# Machine-learning estimates

* hexagonal LaGa₂(10-12) on tetragonal YPO₄(110): ML-r2SCAN+rVV10 with HSE06 band edges (remark: this method failed a lab check) electron barrier 2.3 eV
* β′-NbRu(111) on cubic CdTe(110): ML-r2SCAN+rVV10 with HSE06 band edges (remark: this method failed a lab check) electron barrier 0.0 eV
* hexagonal AuSn(10-10) on trigonal Te(10-10): ML-r2SCAN+rVV10 with HSE06 band edges (remark: this method failed a lab check) electron barrier 0.2 eV
* tetragonal Mn₂Au(001) on tetragonal BaHfN₂(001): ML-r2SCAN+rVV10 with HSE06 band edges (remark: this method failed a lab check) electron barrier 0.6 eV
* hexagonal NbAu₂(10-10) on chalcopyrite MgGeP₂(100): ML-r2SCAN+rVV10 with HSE06 band edges (remark: this method failed a lab check) electron barrier 1.1 eV
* hexagonal LiPd(10-11) on rock-salt KF(100): ML-r2SCAN+rVV10 with HSE06 band edges (remark: this method failed a lab check) electron barrier 1.7 eV
* Fm-3m Cu(110) on R-3m CaCN2(01-12): ML-r2SCAN+rVV10 with HSE06 band edges (remark: this method failed a lab check) electron barrier 2.3 eV
* Fm-3m Cu(100) on I-42d ZnCN2(110): ML-r2SCAN+rVV10 with HSE06 band edges (remark: this method failed a lab check) electron barrier 2.6 eV
* fluorite-type PtIn₂(111) on defect chalcopyrite ZnAl₂Se₄(100): ML-r2SCAN+rVV10 with HSE06 band edges (remark: this method failed a lab check) electron barrier 1.3 eV
* cubic Fe(110) on cubic CsAu(110): ML-r2SCAN+rVV10 with HSE06 band edges (remark: this method failed a lab check) electron barrier -0.1 eV
* bcc Ra(111) on α-SrTa₂O₆(100): ML-r2SCAN+rVV10 with HSE06 band edges (remark: this method failed a lab check) electron barrier 0.2 eV
* cubic Nb₃Pt(110) on cubic La₂O₃(110): ML-r2SCAN+rVV10 with HSE06 band edges (remark: this method failed a lab check) electron barrier 0.8 eV
* 1T-PdTe₂(0001) on SnSe(010) [Cmcm]: ML-r2SCAN+rVV10 with HSE06 band edges (remark: this method failed a lab check) electron barrier 0.5 eV
* Cmc21 WP2(010) on F-43m CdTe(110): ML-r2SCAN+rVV10 with HSE06 band edges (remark: this method failed a lab check) electron barrier 0.3 eV
* Pnma IrSi(101) on R-3m CdCl2(0001): ML-r2SCAN+rVV10 with HSE06 band edges (remark: this method failed a lab check) electron barrier 0.9 eV
* Fm-3m Ni(111) on P-3m1 CaCd2P2(10-11): ML-r2SCAN+rVV10 with HSE06 band edges (remark: this method failed a lab check) electron barrier 0.6 eV
* Pm-3n Nb3Pt(110) on I4/mmm Ba2HfS4(001): ML-r2SCAN+rVV10 with HSE06 band edges (remark: this method failed a lab check) electron barrier -0.8 eV
* tetragonal W₅Si₃(110) on trigonal Pr₂O₂S(0001): ML-r2SCAN+rVV10 with HSE06 band edges (remark: this method failed a lab check; 4f levels left out) electron barrier 1.1 eV
* cubic PtSn₂(111) on cubic SiGe(110): ML-r2SCAN+rVV10 with HSE06 band edges (remark: this method failed a lab check) electron barrier 0.9 eV
* Pnma SrNbO3(100) on Pnma Cd2GeAs4(001): ML-r2SCAN+rVV10 with HSE06 band edges (remark: this method failed a lab check) electron barrier 0.4 eV
* Cmcm Pd3Te2(021) on Pca21 HfO2(210), fit 2: ML-r2SCAN+rVV10 with HSE06 band edges (remark: this method failed a lab check) electron barrier 3.0 eV
* Fm-3m Co2MnSn(110) on Pnma LaYO3(100): ML-r2SCAN+rVV10 with HSE06 band edges (remark: this method failed a lab check) electron barrier 2.9 eV
* cubic AuZn(110) on cubic KMgF₃(100): ML-r2SCAN+rVV10 with HSE06 band edges (remark: this method failed a lab check) electron barrier 4.5 eV
* P21/c Pt5Se4(001) on Pm-3m KMgH3(110): ML-r2SCAN+rVV10 with HSE06 band edges (remark: this method failed a lab check) electron barrier 1.2 eV